Surrogate-model predictions

crystal	method	remark	work of separation [J/m²]
P213 PdGa(100) on I4/mcm Ni2B(101)	estimated r2SCAN+rVV10	-	3.16
ZrSi(010) (Cmcm)/Ir2Si(100) (Pnma)	estimated r2SCAN+rVV10	-	4.42
P-4m2 InGaAs2(001) [zincblende (100)] on P4/nmm LaSF(001)	estimated r2SCAN+rVV10	-	0.93
CuZn(110)/GaN(11−20)	estimated r2SCAN+rVV10	this method failed its lab check	1.64
BaTiO3(100) (P4mm)/Ba2ZnO3(001) (C2/c)	estimated r2SCAN+rVV10	-	2.02
TiSe2(0001) (P-3m1)/AcOBr(001) (P4/nmm)	estimated r2SCAN+rVV10	this method failed a lab check: work of separation	0.27
MgAu(111) (Pm-3m)/ZrNi3(0001) (P63/mmc)	estimated r2SCAN+rVV10	-	2.73
V5Si3(101) (I4/mcm)/W2B(211) (I4/mcm)	estimated r2SCAN+rVV10	-	4.98